These calculated values have been blurred a little, so none is exact

At the approximate hybrid DFT (HSE06) level, vanadium (V, which isn't a vacancy) on Si's site next to a vacancy of Si in 4H-SiC in P63mc (remark: vanadium_Si–v_Si(-4) may not be converged; vanadium_Si–v_Si can rearrange into a lower defect) shows a transition level ε(4-/3-) measured from the VBM of 3.23 eV.

At the approximate HSE06 level, the O interstitial and C substituting for Si on neighbouring sites in α-quartz SiO2 (remark: C_Si–O_i(-2) is lower with its parts further apart) shows a transition level above valence band (0/-2) of 4.84 eV.

According to approximate HSE06, the N_O-H_i complex in monoclinic ZrO2 has a location of ε(+2/0) above the valence band edge of 1.97 eV.

According to approximate HSE06, Zn on the Ga site beside Ca substituting for Ga in β-Ga2O3 in C2/m (remark: the host may rearrange around Ca_Ga–Zn_Ga(+1)) has a +1/0 level, VBM-referenced of 0.77 eV.

According to approximate HSE06, a complex of Al on the Zn site and a vacant Zn site in zinc-blende ZnS (remark: the host may rearrange around Al_Zn–v_Zn(+1)) has a transition level above valence band (+1/-1) of 1.13 eV.

According to approximate HSE06, a complex of C in place of one O atom and Zr at an In site in bixbyite In2O3 (remark: the host may rearrange around C_O–Zr_In(+5); C_O–Zr_In(+5) may not be converged; C_O–Zr_In(+2) has rearranged away from the named sites) has a +5/+2 level, VBM-referenced of 1.99 eV.

According to approximate HSE06, a copper interstitial in c-Si has a thermodynamic charge transition level (+1/0) from the valence band of 1 eV.

According to approximate HSE06, N on P's site next to P on In's site in cubic InP in F-43m has a +2/0 ionization level above the VBM of 0.53 eV.

At the approximate HSE06 level, La substituting for Zr paired with a N_O substitution in zircon, ZrSiO4 (remark: La_Zr–N_O(+3) may not be converged; the host may rearrange around La_Zr–N_O(+3)) shows a +3/+1 level, VBM-referenced of 1.26 eV.

At the approximate HSE06 level, the first-neighbour pair formed by the N-on-O substitution and the V_O defect in rutile SnO2 shows a +2/+1 level relative to the VBM of 1.07 eV.

At the approximate HSE06 level, Al on the Sc sublattice directly beside F occupying one O site in cubic Sc2O3 shows a E(0/-1) − E_VBM of 5.28 eV.

According to approximate HSE06, Cd on the Al site in wurtzite AlN has a transition level for +1/0 relative to the VBM of 0.27 eV.